Task: estimate the ML-r2SCAN+rVV10 result for CdIn2Te2 (space group I-42m, #121).
Answer: D_calc 5.58 g/cm3

Q: What does ML-r2SCAN+U+rVV10 give for Cu3(BiO3)2 (space group I-4, #82)?
A: The D_calc is 8.05 g/cm3.

Task: estimate the ML-r2SCAN result for Ni16PdMg7Al8 (space group Cmm2, #35).
Answer: D_calc 5.99 g/cm3

Task: estimate the ML-r2SCAN result for CaBi4Sb4S (space group I4/m, #87).
Answer: D_calc 7.20 g/cm3